Estimates, from a fitted model

Columns: ML-estimated thermal conductivity κ [W m⁻¹ K⁻¹]; ML-estimated bulk modulus K [GPa]
Y5Sm3O12 4.96 145
Sr2Sb3CdCu3P 7.0 56
OsC5BrO5 4.06 12.9
CoBr2O6 2.49 23.9
Nb4SnTe4 1.27 56
KSiNO (R-3c) 4.26 78
Mn0.2Co0.8PS3 3.71 33.3
GdSn1.4Ge0.6 (Cmcm) 13.9 63
Mg2Si0.28Ge0.72 3.89 54
SnNi2Ta 14.5 174
Hf2Ca6SN6 3.61 102
Y4NaSi4ClO17 2.87 124
Sc2BaSe4 1.54 58
Al2CO5 7.1 134
InTe0.82Ag0.4Cu0.55Se1.18 1.21 45.0
PdCl 5.7 35.2